Sr6V3MoS2O18 in Ima2; ML-HSE06 hybrid DFT; predicted band gap: 1.57 eV
CaTiWO6 in P-31c; ML-GW (G0W0@r2SCAN); predicted band gap: 5.15 eV
TlBiTe3S9 in P3; ML-HSE06 hybrid DFT; predicted band gap: 1.50 eV
Tb3CrO6(BO3) in P1; ML-HSE06 hybrid DFT (remark: 4f levels left out); predicted band gap: 3.34 eV
AuP2 in Cmmm; ML-HSE06 hybrid DFT; predicted band gap: 0.00 eV
Ba4Sr2Zr2SnO12 in I4/mmm; ML-HSE06 hybrid DFT; predicted band gap: 5.17 eV
La3AcF3N in Immm; ML-PBE0; predicted band gap: 0.06 eV
LaNCl in C2/m; ML-HSE06 hybrid DFT; predicted band gap: 1.43 eV
C5H5O2N3 in P21/m; ML-GW (G0W0@r2SCAN); predicted band gap: 5.34 eV
Ag6CoF12 in R-3; ML-HSE06 hybrid DFT; predicted band gap: 0.00 eV
Sr2AlTaO6 in Fm-3m; ML-HSE06 hybrid DFT; predicted band gap: 5.26 eV
LuYAl2O6 in P21/m; ML-HSE06 hybrid DFT; predicted band gap: 7.40 eV
K4ThB2SO6 in P1; ML-HSE06 hybrid DFT; predicted band gap: 4.40 eV
FeTi3TaO10 in C2/m; ML-HSE06 hybrid DFT; predicted band gap: 3.37 eV
C28H20Fe2Br4O20Sr in P-1; ML-HSE06 hybrid DFT; predicted band gap: 2.92 eV
Bi2NiScO6 in R3; ML-HSE06 hybrid DFT; predicted band gap: 0.73 eV
CaSnF6 in Pnn2; ML-HSE06 hybrid DFT; predicted band gap: 7.90 eV
BaSiTeO6 in P312; ML-HSE06 hybrid DFT; predicted band gap: 5.36 eV
Cs2KF4 in Cmce; ML-HSE06 hybrid DFT; predicted band gap: 1.20 eV
GeOSe in Cc; ML-HSE06 hybrid DFT; predicted band gap: 2.83 eV
Ga14Fe5Ge30Au21 in P-4; ML-HSE06 hybrid DFT; predicted band gap: 0.00 eV
BaY5Bi6 in C2/m; ML-HSE06 hybrid DFT; predicted band gap: 0.00 eV
Cs2MgGeS4 in Fddd; ML-HSE06 hybrid DFT; predicted band gap: 3.93 eV
Cd2InAlGe2N6 in P2_1; ML-DD-r2SCANH with spin-orbit coupling; predicted band gap: 2.64 eV